Machine-learning estimates, not calculations

## Cmc21 Al4CO4(110) on Fm-3m CdF2(111)
ML-r2SCAN+rVV10 results
work of separation: 1.4 J/m²

## FeAs$_2$(101) [Pnnm] on SrHfO$_3$(010) [Pnma]
ML-r2SCAN+rVV10 results
work of separation: 1.03 J/m²